Surrogate-model predictions

We ran ML-HSE06 on Ag on the Hf site paired with a C atom occupying an O site in ferroelectric orthorhombic HfO2 (remark: shallow levels aren't counted) and found that its transition level above valence band (+1/-1) is 3.67 eV.
We ran ML-HSE06 on Ag on the Si sublattice directly beside Mg occupying one Si site in β-Si3N4 (remark: shallow levels aren't counted) and found that its energy of the 0/-1 transition above the valence band top is 0.96 eV.
When substitutional molybdenum on the silicon sublattice paired with a Si_i interstitial in diamond cubic Si (Fd-3m) is calculated with surrogate HSE06 (remark: shallow levels aren't counted), the ε(+2/+1) referenced to the valence band edge is 0.14 eV.
When Mg on Si's site next to interstitial O in alpha-quartz SiO2 (P3221) is calculated with ML-estimated HSE06 (remark: shallow levels aren't counted), the E(-2/-4) − E_VBM is 5.87 eV.
When a nearest-neighbor pair of a vacancy on the Hf site and Fe substituting for Hf in Hf0.5Zr0.5O2 in hafnia's polar orthorhombic form, with Hf and Zr in alternate (001) planes is calculated with ML-predicted HSE06 (remark: shallow levels aren't counted), the ε(-3/-5) referenced to the valence band edge is 2.14 eV.
We ran ML-predicted HSE06 on calcium at an aluminum site next to manganese replacing an aluminum atom in theta-Al2O3 (remark: shallow levels aren't counted) and found that its 0/-1 thermodynamic level (from VBM) is 2.35 eV.
We ran ML-HSE06 on the nearest-neighbour pair of S occupying one O site and W occupying one In site in c-In2O3 (remark: shallow levels aren't counted) and found that its energy of the +5/+3 transition above the valence band top is 0.76 eV.
When a pair made of vanadium substituting for silicon and a beryllium interstitial defect in 4H-carborundum is calculated with estimated HSE06 hybrid DFT (remark: shallow levels aren't counted), the (2+/+) defect level above the top of the valence band is 0.71 eV.
When a nearest-neighbor pair of substitutional Zn on the Ga sublattice and substitutional I on the O sublattice in β-Ga2O3 (C2/m) is calculated with ML-HSE06 (remark: shallow levels aren't counted), the +1/0 level, VBM-referenced is 1.18 eV.